orthorhombic CaNiIn<sub>4</sub> (space group Pmma) by ML-r2SCAN meta-GGA -> product of bulk resistivity and mean free path (ρ<sub>0λ</sub>) along the optimal axis 19 ×10⁻¹⁶ Ω m²
rhombohedral SrLa<sub>7</sub>Zn<sub>8</sub>Ni<sub>8</sub> (space group R-3m) by ML-r2SCAN meta-GGA -> product of bulk resistivity and mean free path (ρ<sub>0λ</sub>) along the optimal axis 17 ×10⁻¹⁶ Ω m²
orthorhombic Ca<sub>2</sub>ScMgSe<sub>4</sub> (space group Pmmm) by ML-r2SCAN meta-GGA -> product of bulk resistivity and mean free path (ρ<sub>0λ</sub>) along the optimal axis 24 ×10⁻¹⁶ Ω m²
NiCrTe3 (space group R-3) by ML-r2SCAN meta-GGA -> product of bulk resistivity and mean free path (ρ<sub>0λ</sub>) along the optimal axis 29 ×10⁻¹⁶ Ω m²
orthorhombic AuAl<sub>3</sub> (space group Pmm2) by ML-r2SCAN meta-GGA -> product of bulk resistivity and mean free path (ρ<sub>0λ</sub>) along the optimal axis 9 ×10⁻¹⁶ Ω m²
Y8CaAu4 (space group C2/m) by ML-r2SCAN meta-GGA -> product of bulk resistivity and mean free path (ρ<sub>0λ</sub>) along the optimal axis 25 ×10⁻¹⁶ Ω m²
monoclinic Ba<sub>2</sub>CoIr<sub>3</sub>O<sub>12</sub> (space group C2/m) by ML-r2SCAN+U -> product of bulk resistivity and mean free path (ρ<sub>0λ</sub>) along the optimal axis 31 ×10⁻¹⁶ Ω m²
orthorhombic Mg<sub>2</sub>Pt<sub>5</sub>Au (space group Pbam) by ML-r2SCAN meta-GGA -> product of bulk resistivity and mean free path (ρ<sub>0λ</sub>) along the optimal axis 9 ×10⁻¹⁶ Ω m²